Machine-learning estimates, not calculations

When the H_i-N_i complex in polar orthorhombic HfO2 is calculated with ML-predicted HSE06, the complex binding energy with E_F at mid-gap is 0.75 eV.

We ran surrogate HSE06 on a nearest-neighbor pair of interstitial chlorine and substitutional sulfur on the carbon sublattice in 4H-SiC and found that its fixed-charge binding energy (q = -1) is 0.75 eV.

We ran estimated HSE06 on a complex of Fe at an interstitial site and one Cu atom in an interstitial position at nearest-neighbour separation in diamond cubic Si and found that its charge-neutral pair binding energy is 0.42 eV.